Surrogate-model predictions

orthorhombic Pd3S(111) on cubic ZrN(100)
functional: ML-r2SCAN+rVV10
ideal work of separation: 2.8 J/m²

Fm-3m PaAs(100) on Fm-3m Pt(110)
functional: ML-r2SCAN+rVV10
ideal work of separation: 4.6 J/m²

P-6m2 LiPd(0001) on Cmcm CrB(111)
functional: ML-r2SCAN+rVV10
ideal work of separation: 2.9 J/m²

orthorhombic CaSnO3(010) on tetragonal CuAlS2(101)
functional: ML-r2SCAN+rVV10
ideal work of separation: 1 J/m²

monoclinic TaSb2(20-1) on tetragonal Hf2Ge(211)
functional: ML-r2SCAN+rVV10
ideal work of separation: 2.2 J/m²

B1 NdTe(100) on cubic LaS(100)
functional: ML-r2SCAN+rVV10
ideal work of separation: 0.8 J/m²

P6/mmm SrPd5(0001) on C2/m TaTe2(20-1)
functional: ML-r2SCAN+rVV10
ideal work of separation: 1.7 J/m²

full-Heusler Co2FeSi(100) on cubic TiN(100)
functional: ML-r2SCAN+rVV10
ideal work of separation: 3 J/m²

tetragonal Y2BiO2(001) on orthorhombic TiP2S6(100)
functional: ML-r2SCAN+rVV10
remark: this method failed a lab check: work of separation
ideal work of separation: 2.3 J/m²

cubic TaC(100) on tetragonal Ta2Si(211)
functional: ML-r2SCAN+rVV10
ideal work of separation: 2.9 J/m²

cubic LaTe(100) on tetragonal MoB(001)
functional: ML-r2SCAN+rVV10
ideal work of separation: 2.1 J/m²

orthorhombic Rb2ZnCl4(010) on cubic ZnS(110)
functional: ML-r2SCAN+rVV10
ideal work of separation: 0.4 J/m²

tetragonal VNi3(112) on cubic RbI(110)
functional: ML-r2SCAN+rVV10
remark: this method failed a lab check: work of separation
ideal work of separation: 0.6 J/m²

Ce(001) bonded to Ta-terminated TaN(0001) (ε-TaN structure)
functional: ML-r2SCAN+rVV10
remark: this method has passed no lab check, and failed one on pairs that react
ideal work of separation: 4.1 J/m²

C2/m NbAs2(20-1) on P4/mmm NbIr(101)
functional: ML-r2SCAN+rVV10
ideal work of separation: 3.1 J/m²

R-3c Ni3C(01-12) on P63/mmc Tc(0001)
functional: ML-r2SCAN+rVV10
ideal work of separation: 4.6 J/m²

P-3m1 Ta2C(01-11) on C2 Ni5Ge3(110)
functional: ML-r2SCAN+rVV10
ideal work of separation: 3.6 J/m²

Fm-3m Cs2SnCl6(110) on R-3m LaSb5O12(10-14)
functional: ML-r2SCAN+rVV10
ideal work of separation: 0.3 J/m²

tetragonal ZnSnAs2(110) on cubic InAs(110)
functional: ML-r2SCAN+rVV10
ideal work of separation: 1.4 J/m²

β-Ta2N(10-10) on rhombohedral KTbS2(10-14)
functional: ML-r2SCAN+rVV10
remark: this method failed a lab check: work of separation
ideal work of separation: 1.7 J/m²

L12 Ni3Si(100) on rhombohedral perovskite LaCuO3(01-12)
functional: ML-r2SCAN+rVV10
ideal work of separation: 3.9 J/m²

cubic NiAl(110) on SiO2(001) (I-42d)
functional: ML-r2SCAN+rVV10
remark: this method failed a lab check: work of separation
ideal work of separation: 1.9 J/m²

cubic LaPb3(100) on B2 PrHg(110)
functional: ML-r2SCAN+rVV10
ideal work of separation: 1.5 J/m²

α-Co2Si(001) on cubic LuS(100)
functional: ML-r2SCAN+rVV10
ideal work of separation: 2.9 J/m²

antifluorite Rh2P(111) on orthorhombic Al4CO4(110)
functional: ML-r2SCAN+rVV10
remark: this method failed a lab check: work of separation
ideal work of separation: 0.8 J/m²

Ca(111) bonded to MgB-terminated MgB2(10−14) (aluminium diboride structure)
functional: ML-r2SCAN+rVV10
remark: this method has passed no lab check, and failed one on pairs that react
ideal work of separation: 2 J/m²

Pu2C3-type Y2C3(110) on face-centered cubic Pd(111)
functional: ML-r2SCAN+rVV10
ideal work of separation: 3.3 J/m²

trigonal BaMg2P2(0001) on scheelite-type SrZnF4(112)
functional: ML-r2SCAN+rVV10
ideal work of separation: 0.9 J/m²

bct In(101) on hexagonal LaSeF(0001)
functional: ML-r2SCAN+rVV10
remark: this method failed a lab check: work of separation
ideal work of separation: 0.6 J/m²

Pnma AlO2H(100) on R-3 SbI3(0001)
functional: ML-r2SCAN+rVV10
ideal work of separation: 0.2 J/m²

cubic BaSnO3(110) on rhombohedral Ba3W2O9(01-12)
functional: ML-r2SCAN+rVV10
ideal work of separation: 1.1 J/m²

tetragonal PdSe(100) on rhombohedral TlErS2(0001)
functional: ML-r2SCAN+rVV10
ideal work of separation: 0.4 J/m²